Neural-network predictions for materials that may not exist.

We ran an ML model of a dielectric-dependent hybrid + SOC on PbHf0.25Ti0.75O3/PbHf0.25Sn0.75O3 on KTa0.5Sb0.5O3(001) (remark: this method failed a lab check) and found that its valence band offset of the first layer with respect to the second layer is 0.4 eV.

We ran an ML model of a dielectric-dependent hybrid + SOC on β-In0.25Ga1.75O3/β-Al1.25Ga0.75O3 on β-Al0.75In0.25GaO3(010) (remark: this method failed a lab check) and found that its valence band offset of the first layer with respect to the second layer is 0.0 eV.

We ran an ML model of a dielectric-dependent hybrid + SOC on KNbO3/LaGa0.5In0.5O3 on GdScO3(001) (remark: this method failed a lab check) and found that its valence band offset of the first layer with respect to the second layer is 0.1 eV.

When a LaScO3/LaSc0.75Lu0.25O3 heterostructure on YInO3(001) is calculated with an ML model of a dielectric-dependent hybrid + SOC (remark: this method failed a lab check), the valence band offset of the first layer with respect to the second layer is -0.2 eV.

When a SrTi0.25Ge0.75O3/CaZr0.5Ti0.5O3 heterostructure on LaAlO3(001) is calculated with an ML model of a dielectric-dependent hybrid + SOC (remark: this method failed a lab check), the valence band offset of the first layer with respect to the second layer is 0.1 eV.

We ran an ML model of a dielectric-dependent hybrid + SOC on a KTa0.25Sb0.75O3/KTa0.75Sb0.25O3 heterostructure on SrTi0.5Ge0.5O3(001) (remark: this method failed a lab check) and found that its valence band offset of the first layer with respect to the second layer is -0.2 eV.

When Sr0.5Pb0.5TiO3/Sr0.5Pb0.5SnO3 on K0.5Ag0.5NbO3(001) is calculated with an ML model of a dielectric-dependent hybrid + SOC (remark: this method failed a lab check), the valence band offset of the first layer with respect to the second layer is 0.5 eV.

We ran an ML model of a dielectric-dependent hybrid + SOC on SrZr0.75Sn0.25O3/SrZrO3 on KNb0.75Sb0.25O3(001) (remark: this method failed a lab check) and found that its valence band offset of the first layer with respect to the second layer is -0.1 eV.

When Ca0.5Pb0.5Zr0.75Sn0.25O3/LaAl0.5In0.5O3 on SrSnO3(001) is calculated with an ML model of a dielectric-dependent hybrid + SOC (remark: this method failed a lab check), the valence band offset of the first layer with respect to the second layer is 1.0 eV.

When a Ba0.5Pb0.5Hf0.5Ti0.5O3/SrSnO3 heterostructure on SrZr0.5Hf0.5O3(001) is calculated with an ML model of a dielectric-dependent hybrid + SOC (remark: this method failed a lab check), the valence band offset of the first layer with respect to the second layer is 1.1 eV.

When a Ba0.5Sr0.5Zr0.75Hf0.25O3/K0.5Na0.5SbO3 heterostructure on LSAT(001) is calculated with an ML model of a dielectric-dependent hybrid + SOC (remark: this method failed a lab check), the valence band offset of the first layer with respect to the second layer is 0.5 eV.

We ran an ML model of a dielectric-dependent hybrid + SOC on KTaO3/SrHf0.75Ti0.25O3 on GdScO3(001) (remark: this method failed a lab check) and found that its valence band offset of the first layer with respect to the second layer is 0.1 eV.

We ran an ML model of a dielectric-dependent hybrid + SOC on K0.5Na0.5TaO3/La0.5Y0.5ScO3 on Sr0.5Pb0.5Sn0.75Ti0.25O3(001) (remark: this method failed a lab check) and found that its valence band offset of the first layer with respect to the second layer is 0.0 eV.

When a LaYO3/Ca0.5Pb0.5ZrO3 heterostructure on Ba0.5Pb0.5HfO3(001) is calculated with an ML model of a dielectric-dependent hybrid + SOC (remark: this method failed a lab check), the valence band offset of the first layer with respect to the second layer is -0.9 eV.

We ran an ML model of a dielectric-dependent hybrid + SOC on a β-Al0.75In0.25GaO3/β-(Al0.25Ga0.75)2O3 heterostructure on β-AlGaO3(−201) (remark: this method failed a lab check) and found that its valence band offset of the first layer with respect to the second layer is 0.1 eV.

We ran an ML model of a dielectric-dependent hybrid + SOC on a β-(Al0.375Ga0.625)2O3/β-AlGaO3 heterostructure on β-AlIn0.25Ga0.75O3(001) (remark: this method failed a lab check) and found that its valence band offset of the first layer with respect to the second layer is 0.1 eV.

When a La0.5Bi0.5Al0.75Sc0.25O3/LaAl0.5In0.5O3 heterostructure on LaAl0.5In0.5O3(001) is calculated with an ML model of a dielectric-dependent hybrid + SOC (remark: this method failed a lab check), the valence band offset of the first layer with respect to the second layer is 0.4 eV.

We ran an ML model of a dielectric-dependent hybrid + SOC on a LaAl0.25In0.75O3/Ba0.5Sr0.5Zr0.75Sn0.25O3 heterostructure on SrTiO3(001) (remark: this method failed a lab check) and found that its valence band offset of the first layer with respect to the second layer is 0.8 eV.

When β-Ga2O3/β-Al0.5In0.5GaO3 on β-Al0.75In0.25GaO3(010) is calculated with an ML model of a dielectric-dependent hybrid + SOC (remark: this method failed a lab check), the valence band offset of the first layer with respect to the second layer is -0.2 eV.

When a NaNbO3/KTa0.75Nb0.25O3 heterostructure on BiAlO3(001) is calculated with an ML model of a dielectric-dependent hybrid + SOC (remark: this method failed a lab check), the valence band offset of the first layer with respect to the second layer is 0.0 eV.

We ran an ML model of a dielectric-dependent hybrid + SOC on Sr0.5Pb0.5Sn0.5Ti0.5O3/NaSbO3 on KTaO3(001) (remark: this method failed a lab check) and found that its valence band offset of the first layer with respect to the second layer is 1.4 eV.

We ran an ML model of a dielectric-dependent hybrid + SOC on a PbSn0.5Ti0.5O3/Ba0.5Pb0.5SnO3 heterostructure on SrSnO3(001) (remark: this method failed a lab check) and found that its valence band offset of the first layer with respect to the second layer is 0.8 eV.

When a SrZrO3/Sr0.5Pb0.5SnO3 heterostructure on YInO3(001) is calculated with an ML model of a dielectric-dependent hybrid + SOC (remark: this method failed a lab check), the valence band offset of the first layer with respect to the second layer is -1.0 eV.

When a Ba0.5Sr0.5HfO3/SrZrO3 heterostructure on SrTiO3(001) is calculated with an ML model of a dielectric-dependent hybrid + SOC (remark: this method failed a lab check), the valence band offset of the first layer with respect to the second layer is 0.1 eV.

When a K0.5Na0.5TaO3/CaZr0.25Ti0.75O3 heterostructure on KTaO3(001) is calculated with an ML model of a dielectric-dependent hybrid + SOC (remark: this method failed a lab check), the valence band offset of the first layer with respect to the second layer is 0.0 eV.

When a Ba0.5Pb0.5Hf0.75Sn0.25O3/KNbO3 heterostructure on YScO3(001) is calculated with an ML model of a dielectric-dependent hybrid + SOC (remark: this method failed a lab check), the valence band offset of the first layer with respect to the second layer is 0.5 eV.

When a β-AlIn0.25Ga0.75O3/β-Al1.25In0.5Ga0.25O3 heterostructure on β-Ga2O3(001) is calculated with an ML model of a dielectric-dependent hybrid + SOC (remark: this method failed a lab check), the valence band offset of the first layer with respect to the second layer is 0.0 eV.

We ran an ML model of a dielectric-dependent hybrid + SOC on a β-Ga2O3/β-Al0.5In0.5GaO3 heterostructure on β-In0.25Ga1.75O3(001) (remark: this method failed a lab check) and found that its valence band offset of the first layer with respect to the second layer is -0.1 eV.

When a CaZr0.5Hf0.5O3/SrSnO3 heterostructure on LaScO3(001) is calculated with an ML model of a dielectric-dependent hybrid + SOC (remark: this method failed a lab check), the valence band offset of the first layer with respect to the second layer is 0.2 eV.

We ran an ML model of a dielectric-dependent hybrid + SOC on a SrSnO3/K0.5Ag0.5Ta0.75Sb0.25O3 heterostructure on La0.5Y0.5ScO3(001) (remark: this method failed a lab check) and found that its valence band offset of the first layer with respect to the second layer is -0.6 eV.

We ran an ML model of a dielectric-dependent hybrid + SOC on a SrZrO3/PbHfO3 heterostructure on LaAl0.25Y0.75O3(001) (remark: this method failed a lab check) and found that its valence band offset of the first layer with respect to the second layer is -1.2 eV.

When a SrZrO3/BaSnO3 heterostructure on PbZrO3(001) is calculated with an ML model of a dielectric-dependent hybrid + SOC (remark: this method failed a lab check), the valence band offset of the first layer with respect to the second layer is 0.0 eV.